Calculated results with some random noise added

Compound & Space group & System & Theory & Remark & ε(+6/+4) − E$_{v}$ [eV] \\
\hline
monoclinic HfO2 & P21/c & C on O's site next to C on O's site & approximate DFT-HSE06 & C_O–C_O(+6) may not be converged; C_O–C_O(+4) has rearranged away from the named sites; a level of C_O–C_O may be missing & 2.2 \\